Machine-learning estimates, not calculations

Within estimated r²SCAN+rVV10, Ag(100) [Fm-3m] on ZrB$_{12}$(110) [Fm-3m] is found to have a work of separation of 2.33 J/m². Within estimated r²SCAN+rVV10, ZnIn$_2$Se$_4$(100) [I-4] on AlP(110) [F-43m] is found to have a work of separation of 0.69 J/m². R-3m HgIn(10-14) on Fd-3m LaMg2(110) was studied in estimated r²SCAN+rVV10, where its work of separation equals 2.08 J/m². Within estimated r²SCAN+rVV10, Im-3m V(100) on P63/mmc Sr(10-11) is found to have a work of separation of 1.47 J/m². Within estimated r²SCAN+rVV10, P4/mmm Sr2Nb5O9(001) on P-6m2 ZrTe(10-10) is found to have a work of separation of 1.11 J/m². ScSi(010) [Cmcm] on Zn$_2$V$_2$O$_7$(111) [C2/m] was studied in estimated r²SCAN+rVV10 (remark: this method failed a lab check: work of separation), where its work of separation equals 2.01 J/m². Within estimated r²SCAN+rVV10, HfTe$_5$(010) [Cmcm] on Ir(111) [Fm-3m] is found to have a work of separation of 1.27 J/m². Within estimated r²SCAN+rVV10, MnPt(001) [P4/mmm] on Ir$_2$Si(001) [Pnma] is found to have a work of separation of 4.14 J/m². Nb$_5$Si$_3$(110) [I4/mcm] on P$_2$O$_5$(100) [Pnma] was studied in estimated r²SCAN+rVV10 (remark: this method failed a lab check: work of separation), where its work of separation equals 1 J/m². Zr$_2$Si(101) [I4/mcm] on LaZn$_5$(10-10) [P6/mmm] was studied in estimated r²SCAN+rVV10, where its work of separation equals 2.93 J/m². FePt(101) [P4/mmm] on PtGe$_2$(110) [Pnnm] was studied in estimated r²SCAN+rVV10, where its work of separation equals 2.37 J/m². Within estimated r²SCAN+rVV10, Pm-3m FeCo(110) on P2/c ZnWO4(110) (remark: this method failed a lab check: work of separation) is found to have a work of separation of 1.8 J/m².